Estimates from a network trained on simulations.

ML-r2SCAN+rVV10 run on bilayer CoO2 (remark: this method failed a lab check) finished: work of adhesion = 0.376 J/m²
ML-r2SCAN+rVV10 run on bilayer of NbSeS (remark: this method failed a lab check) finished: work of adhesion = 0.370 J/m²
ML-r2SCAN+rVV10 run on bilayer black P (remark: this method failed a lab check) finished: work of adhesion = 0.374 J/m²
ML-r2SCAN+rVV10 run on bilayer of CrSbS4 (remark: this method failed a lab check) finished: work of adhesion = 0.272 J/m²
ML-r2SCAN+rVV10 run on bilayer of CuMn2NH2I (remark: this method failed a lab check) finished: work of adhesion = 0.347 J/m²
ML-r2SCAN+rVV10 run on bilayer of TaBrTe4 (remark: this method failed a lab check) finished: work of adhesion = 0.303 J/m²
ML-r2SCAN+rVV10 run on bilayer of CrAgP2Se6 (remark: this method failed a lab check) finished: work of adhesion = 0.262 J/m²
ML-r2SCAN+rVV10 run on bilayer MgPTe3 (remark: this method failed a lab check) finished: work of adhesion = 0.247 J/m²
ML-r2SCAN+rVV10 run on bilayer of CuTe2I (remark: this method failed a lab check) finished: work of adhesion = 0.301 J/m²
ML-r2SCAN+rVV10 run on bilayer of PdSBr2 (remark: this method failed a lab check) finished: work of adhesion = 0.258 J/m²
ML-r2SCAN+rVV10 run on bilayer of CdInCl4 (remark: this method failed a lab check) finished: work of adhesion = 0.202 J/m²
ML-r2SCAN+rVV10 run on bilayer of V2MoS6 (remark: this method failed a lab check) finished: work of adhesion = 0.357 J/m²